Surrogate-model predictions

Within surrogate r2SCAN+rVV10, Cmcm HfGe2(010) on I4/mmm Pt2Si(101) is found to have an ideal work of separation (W_sep) of 3.2 J m-2.
Within surrogate r2SCAN+rVV10, R-3m PtTe(0001) on F-43m ZnSe(110) (remark: this method failed a lab check: work of separation) is found to have an ideal work of separation (W_sep) of 0.3 J m-2.
Within surrogate r2SCAN+rVV10, monoclinic scandium tantalate (110) on a cubic lithium selenide (110) substrate is found to have an ideal work of separation (W_sep) of 0.7 J m-2.
Within surrogate r2SCAN+rVV10, cubic zinc selenide (110) on a β-YSF(10-10) substrate is found to have an ideal work of separation (W_sep) of 0.6 J m-2.
Within surrogate r2SCAN+rVV10, rhombohedral Ba3Nb2O8(0001) on a cuprite cuprous oxide (111) substrate is found to have an ideal work of separation (W_sep) of 0.6 J m-2.
Within surrogate r2SCAN+rVV10, rhombohedral aluminum fluoride (01-12) on a tetragonal platinum(II) sulfide (101) substrate is found to have an ideal work of separation (W_sep) of 0.4 J m-2.
P42/mnm TaO2(100) on Cmcm La3TaO7(110) was studied in surrogate r2SCAN+rVV10 (remark: this method failed a lab check: work of separation), where its ideal work of separation (W_sep) equals 1.8 J m-2.
trigonal hafnium ditelluride (0001) on a rhombohedral diyttrium carbide (0001) substrate was studied in surrogate r2SCAN+rVV10, where its ideal work of separation (W_sep) equals 1.7 J m-2.